At the ML-r2SCAN+rVV10 level, Cs2Ag2BaCl6 [C2/m] shows a CBM effective mass of 0.50 m_0.